Machine-learning estimates, not calculations

Calculations on a KBr(110)/AgCd$_2$GaS$_4$(100) junction with surrogate r2SCAN+rVV10 yield a work of separation per unit area of 0.37 J m⁻².